These calculated values have been blurred a little, so none is exact.

What does approximate r2SCAN meta-GGA give for the energy difference ΔE (Al site in the bulk-like region of Al0.5Ga0.5As minus main interfacial site) of Mn replacing Al or Ga at the interface of Al0.5Ga0.5As grown on GaAs(001) (areal density 1.56 × 10¹⁴ cm⁻²)? 0.04 eV.
If you need the electron Schottky barrier shift ΔφBn for indium incorporated on the silicon site surrounded by 1 Ni, 1 Ge and 3 Si (plane 3, site 3) in sample 3 of Si0.5Ge0.5 contacted with amorphous Ni0.50(Si,Ge)0.50, approximate r²SCAN (VASP, relaxed, spin orbit: False) gives about 0.2 eV.
The metastable (-2/-3) charge transition level below the CBM that approximate HSE06 hybrid DFT assigns to P on Si's site in HfSiO4 (I41/amd) (remark: some electrons of P_Si(-3) may be the host's own) is 1.41 eV.
Within the approximate r²SCAN with HSE06 band edges approximation, the Schottky barrier height for electrons for a Cd/GaN(10-10) stack (remark: this method failed its lab check) takes the value 0.8 eV.
Method: approximate r2SCAN meta-GGA; property: segregation energy at the most favorable site; structure: vanadium in hcp Co at 850 K; value: -0.26 eV.
Within the approximate r2SCAN meta-GGA approximation, the segregation energy from bulk Si for H (interstitial) at the boundary between the Si0.5Ge0.5 layer and the underlying Si(111) (areal density 1.95 × 10¹⁴ cm⁻²) (remark: the alloy is an ordered stand-in) takes the value about 0.07 eV.
Q: What is the approximate r2SCAN meta-GGA two-dimensional migration barrier ΔEm in the (0 1 0) plane (upper limit) for Fe_i diffusion in ordered ferroelectric HfZrO4 (Pc, neutral, unpaired electrons: 2)? A: 2.05 eV.
[approximate r²SCAN+rVV10 with HSE06 band edges] The band offset VBM(WO3) − VBM(MgGeN2) for a tetragonal WO3(001)/orthorhombic MgGeN2(010) stack is -1.77 eV.
We report the approximate r2SCAN meta-GGA segregation energy from bulk Al0.5Ga0.5As for Zn replacing Al or Ga at the interface of Al0.5Ga0.5As grown on GaAs(001) (areal density 1.56 × 10¹⁴ cm⁻²) as about -0.2 eV.
Method: approximate r2SCAN meta-GGA; property: ΔEm for 3D migration; structure: Ru_i diffusion in anatase TiO2 (I4_1/amd, +4 charge state, unpaired electrons: 2); value: 1.18 eV.
